# Neural-network predictions for real and hypothetical materials (not first-principles results)

compound & theory & remark & CBO (InP − In0.1875Al0.8125As) [eV] \\
\hline
junction between In0.1875Al0.8125As and indium phosphide grown on GaP0.1875Sb0.8125(001) & ML-HSE06 + SOC & this method failed a lab check & -0.5 \\